These calculated values have been blurred a little, so none is exact

Within approximate HSE06, the F_O substitutional defect adjacent to C at a site normally held by O in alpha-Al2O3 (remark: C_O–F_O(+4) may not be converged) is found to have a stabilization energy of the pair in C_O(+3) + F_O(+1) → C_O–F_O(+4) of -0.9 eV. A nearest-neighbor pair of a Li_i interstitial and a Sn atom occupying a Hf site in monoclinic HfO2 was studied in approximate HSE06, where its pair binding energy at total charge +1 equals 0.32 eV. Ta substituting for Zr beside Si on the Zr site in monoclinic ZrO2 (P21/c) was studied in approximate HSE06 (remark: some electrons of Si_Zr–Ta_Zr(-2) may be the host's own; some electrons of Si_Zr(-2) may be the host's own), where its binding energy (positive if they attract) (Fermi level at the conduction band's bottom) equals 0.29 eV. Interstitial F directly beside a single Mg atom replacing Si in α-quartz SiO2 (P3221) was studied in approximate HSE06 (remark: Mg_Si–F_i(0) can rearrange into a lower defect; Mg_Si–F_i can rearrange into a lower defect; the host may rearrange around Mg_Si(0); F_i can rearrange into a lower defect), where its pair binding energy (Mg_Si(0) + F_i(0) → Mg_Si–F_i(0)) equals 1.85 eV.